These calculated values have been blurred a little, so none is exact

## monoclinic HfO2 in P21/c, empty O lattice site immediately neighbouring the V_O defect
approximate HSE06 results
association energy for v_O(-1) + v_O(0) → v_O–v_O(-1): 0.86 eV